Surrogate-model predictions

According to ML-predicted HSE06, the 1NN complex of Re at a site normally held by Ga with an interstitial Ga atom in wurtzite GaN (P63mc) (remark: shallow levels aren't counted) has a (+2/+1) level measured from the valence band maximum of 2.13 eV.
At the ML-predicted HSE06 level, substitutional zinc on the silicon sublattice paired with a Cl_i interstitial in silicon (remark: shallow levels aren't counted) shows a transition level above valence band (0/-1) of 0.48 eV.
According to ML-estimated HSE06, an extra, interstitial C atom next to a Cu interstitial in 2H-WSe2 (P63/mmc) (remark: shallow levels aren't counted) has an energy of the 0/-1 transition above the valence band top of 1.18 eV.
At the surrogate HSE06 level, the nearest-neighbour configuration of Te substituting for O and a single F atom replacing O in polar orthorhombic HfO2 (remark: shallow levels aren't counted) shows a E(+3/+1) − E_VBM of 1.77 eV.
At the ML-estimated HSE06 level, substitutional aluminum on the gallium sublattice paired with potassium in place of one zinc atom in crystalline InGaZnO4, with Ga and Zn ordered in rows (remark: shallow levels aren't counted) shows an energy of the 0/-1 transition above the valence band top of 0.73 eV.
According to ML-HSE06, a vacancy left by a missing O atom and one Ag atom in place of a host Mg atom on neighbouring sites in rock-salt MgO (remark: shallow levels aren't counted) has a +1/0 thermodynamic level (from VBM) of 3.06 eV.
At the ML-predicted HSE06 level, a nearest-neighbor pair of an O interstitial and an As atom occupying an O site in quartz (SiO2) (P3221) (remark: shallow levels aren't counted) shows a 0/-1 charge-state transition energy above the VBM of 4.37 eV.
At the surrogate HSE06 level, Mg in place of one Al atom paired with substitutional Na on the Al sublattice in α-Al2O3 (R-3c) (remark: shallow levels aren't counted) shows a position of the +2/+1 level above the VBM of 0.24 eV.
According to estimated HSE06, the Se_C-H_i pair in diamond (remark: shallow levels aren't counted) has a ε(0/-1) − E_V of 5.06 eV.
At the estimated HSE06 level, lanthanum at an indium site next to interstitial chlorine in CuAu-I ordered InGaAs2 (an ordered alloy) (remark: shallow levels aren't counted) shows a (+1/-1) level measured from the valence band maximum of 0.42 eV.
According to ML-predicted HSE06, one Zn atom in place of a host La atom with a single C atom replacing La as its nearest neighbour in hexagonal La2O3 (remark: shallow levels aren't counted) has a ε(-4/-5) above the valence band maximum of 4.5 eV.
According to ML-HSE06, the Mn_B-Na_i pair in hexagonal BN (remark: shallow levels aren't counted) has a ε(0/-1) referenced to the valence band edge of 5.17 eV.
According to ML-estimated HSE06, the 1NN complex of one Fe atom in place of a host C atom with B at a site normally held by Si in 4H-SiC (remark: shallow levels aren't counted) has a transition level for -1/-2 relative to the VBM of 2.86 eV.
According to ML-predicted HSE06, a complex of a vacancy on the Si site and a K_i interstitial in beta-Si3N4 (P63/m) (remark: shallow levels aren't counted) has a ε(0/-1) above the valence band maximum of 1.03 eV.
At the ML-HSE06 level, a complex of S replacing a N atom and a Sr_Al substitution in wurtzite AlN (remark: shallow levels aren't counted) shows a thermodynamic charge transition level (+1/0) from the valence band of 0.88 eV.
According to ML-HSE06, Mn on Zr's site next to Re on Zr's site in m-ZrO2 (remark: shallow levels aren't counted) has an energy of the +4/+3 transition above the valence band top of 0.52 eV.
According to estimated HSE06, an extra Co atom between lattice sites adjacent to P substituting for F in fluorite CaF2 (remark: shallow levels aren't counted) has a transition level above valence band (-1/-2) of 8.21 eV.
At the ML-predicted HSE06 level, the nearest-neighbour pair of a single C atom replacing O and one C atom in place of a host Sr atom in antiferrodistortive SrTiO3 (remark: shallow levels aren't counted) shows a location of ε(+8/+6) above the valence band edge of 1.41 eV.
At the ML-HSE06 level, a complex of one Re atom in place of a host Ga atom and Cd on the Ga sublattice at nearest-neighbour separation in zinc-blende GaP (F-43m) (remark: shallow levels aren't counted) shows a +1/0 level, VBM-referenced of 0.71 eV.
According to ML-estimated HSE06, Si replacing a Ti atom next to a H atom at an interstitial site in rutile TiO2 (remark: shallow levels aren't counted) has a location of ε(+1/0) above the valence band edge of 3.17 eV.
According to ML-predicted HSE06, the Be_Sn-P_Sn pair in rutile SnO2 (P42/mnm) (remark: shallow levels aren't counted) has a +1/0 thermodynamic level (from VBM) of 0.96 eV.
At the ML-estimated HSE06 level, a nearest-neighbor pair of substitutional Zn on the Ga sublattice and a Ca atom occupying a Ga site in zinc-blende GaAs (F-43m) (remark: shallow levels aren't counted) shows a (-1/-2) level measured from the valence band maximum of 0.29 eV.
At the estimated HSE06 level, the nearest-neighbour configuration of the Be_In substitutional defect and Zr occupying one In site in bixbyite In2O3 (remark: shallow levels aren't counted) shows a thermodynamic charge transition level (+1/0) from the valence band of 0.82 eV.
According to surrogate HSE06, the 1NN complex of the Ca-on-B substitution with Y at a site normally held by B in zinc-blende BAs (remark: shallow levels aren't counted) has a transition level above valence band (0/-1) of 0.69 eV.